Estimated by a model fitted to DFT

bcc W(110) covered by AlB<sub>2</sub>(10-12) was studied in ML-r2SCAN+rVV10, where its interface separation energy equals 4.1 J m⁻².

Within ML-r2SCAN+rVV10, PbSb<sub>2</sub>O<sub>6</sub>(11-20) covered by CaMgC<sub>2</sub>O<sub>6</sub>(10-11) is found to have an interface separation energy of 0.8 J m⁻².